SrRh2Al10 intermetallic (space group Cmcm, orthorhombic) was studied in ML-DFT (r2SCAN), where its room-temperature resistivity equals 33.2 μΩ cm. Within ML-DFT (r2SCAN), Hf17Nb2B9Sb9 (space group P63/mcm, hexagonal) is found to have a room-temperature resistivity of 53 μΩ cm. Within ML-DFT (r2SCAN), NdCoB (space group P4/nmm) is found to have a room-temperature resistivity of 37.5 μΩ cm. Within ML-DFT-PBEsol, PtBiSe (platinum bismuth selenide) (space group P213, cubic) is found to have a room-temperature resistivity of 48 μΩ cm. CsWHgReS3 (space group P21/m, monoclinic) was studied in ML-DFT (r2SCAN), where its room-temperature resistivity equals 104 μΩ cm. Within ML-DFT (r2SCAN), Ir2SnSb2 (iridium tin antimonide) (space group P63/mmc, hexagonal) is found to have a room-temperature resistivity of 23.6 μΩ cm. Within ML-DFT (r2SCAN), Zr5Cu3Ni2 intermetallic (space group Pm-3m, cubic) is found to have a room-temperature resistivity of 85 μΩ cm. Sr5Si15Ag3S2 (space group R-3m, rhombohedral) was studied in ML-DFT (r2SCAN), where its room-temperature resistivity equals 51 μΩ cm. SrInSn (space group P63/mmc) was studied in ML-DFT (r2SCAN), where its room-temperature resistivity equals 69 μΩ cm. TaTi7Co9Si3Sn3 (space group P3, trigonal) was studied in ML-DFT (r2SCAN), where its room-temperature resistivity equals 143 μΩ cm. Within ML-DFT-PBEsol, UTa5Nb3SiAu2 (space group Fm-3m, cubic) is found to have a room-temperature resistivity of 96 μΩ cm. Nb3Ga intermetallic (space group P42/n, tetragonal) was studied in ML-DFT-PBEsol, where its room-temperature resistivity equals 128 μΩ cm.